Q: What does ML-r2SCAN+rVV10 give for the (211) surface of LuBi (space group Fm-3m)?
A: The electron work function is 3.93 eV.